Output of a DFT surrogate for materials that may not exist (not first-principles results)

Compound, Space group, System, Functional, Surface energy [J/m^2]
Sc2CuSi3, Fmmm, (113) surface, ML-DFT-r2SCAN, 1.28